Estimated by a model fitted to DFT

I41/a BaMoO4(001) on R-3m NaYS2(10-14) was studied in surrogate r2SCAN+rVV10, where its work of separation equals 0.88 J/m². Within surrogate r2SCAN+rVV10, the TiSi-ended pentatitanium trisilicide (10−11)/iridium(001) interface (remark: this method has passed no lab check, and failed one on pairs that react) is found to have a work of separation of 5.64 J/m². a niobium triselenide (001) (P21/m)/vanadium aluminum carbide (0001) (P63/mmc) junction was studied in surrogate r2SCAN+rVV10, where its work of separation equals 3.37 J/m². Fd-3m PrPt2(110) on R-3m NaLuS2(10-14) was studied in surrogate r2SCAN+rVV10 (remark: this method failed a lab check: work of separation), where its work of separation equals 1.24 J/m². Within surrogate r2SCAN+rVV10, a CaGeN2(110) (I-42d)/KPrO2(10-14) (R-3m) junction is found to have a work of separation of 1.28 J/m². Within surrogate r2SCAN+rVV10, a niobium diarsenide (20-1) (C2/m)/palladium ditelluride (0001) (P-3m1) junction is found to have a work of separation of 0.96 J/m². Pm-3m ScAl3(110) on P4/mmm TiAlN2(110) [rock salt (100)] was studied in surrogate r2SCAN+rVV10, where its work of separation equals 1.41 J/m². a TiRu(110) (Pm-3m)/ruthenium monosilicide (110) (P213) junction was studied in surrogate r2SCAN+rVV10 (remark: this method failed a lab check: work of separation), where its work of separation equals 4.54 J/m². Within surrogate r2SCAN+rVV10, a holmium(10-11) (P63/mmc)/Ba2ZnAs2(010) (Ibam) junction (remark: this method failed a lab check: work of separation) is found to have a work of separation of 1.14 J/m². an YCu5(10-10) (P6/mmm)/magnesium selenide (100) (Fm-3m) junction was studied in surrogate r2SCAN+rVV10 (remark: this method failed a lab check: work of separation), where its work of separation equals 1.21 J/m². Within surrogate r2SCAN+rVV10, a tungsten monoboride (112) (I41/amd)/Na3OCl(100) (Pm-3m) junction (remark: this method failed a lab check: work of separation) is found to have a work of separation of 2.02 J/m². the Al-ended lithium aluminate (101)/chromium(110) interface was studied in surrogate r2SCAN+rVV10 (remark: this method failed a lab check: a work of adhesion's change between two substrates), where its work of separation equals 1.91 J/m².